ML-r2SCAN meta-GGA gives the F_N + N_F antisite pair in rhombohedral Ca2FN (space group No. 166) (charge: 0) an antisite pair formation energy (nearby sites) of 1.34 eV.

ML-r2SCAN meta-GGA gives a film of BeTa on a-HfO2 (remark: a learned potential made the glass) an unrelaxed interfacial separation energy per unit area of 3.32 J m⁻².

ML-r2SCAN+rVV10 gives cubic Mg2Ge(110)/tetragonal CuGaS2(110) (remark: this method failed a lab check) an ideal work of separation of 0.93 J m⁻².

ML-r2SCAN+U predicts that rhombohedral BaHf2Li6O20Ti6 (space group No. 148) has a bulk modulus of 109 GPa.

ML-HSE06 hybrid DFT predicts that monoclinic Ge15O32Pt (space group No. 5) (remark: without LO-TO splitting) has a highest optical phonon frequency at Γ of 875 1/cm.

ML-HSE06 hybrid DFT predicts that monoclinic CoMn2O8Ti2 (space group No. 12) has a predicted electronic band gap of 2.03 eV.

ML-HSE06+SOC gives the Al0.3125In0.6875As–Zn0.5Hg0.5Se heterointerface on a (001) Hg0.1875Cd0.8125S substrate (remark: this method failed a lab check) a conduction band step from In0.6875Al0.3125As to Hg0.5Zn0.5Se of -0.59 eV.

ML-r2SCAN+U gives monoclinic NiO8Tc2 (space group No. 12) a direction-averaged coefficient of linear thermal expansion (CLTE) at 300 K of 18.0 ppm/K.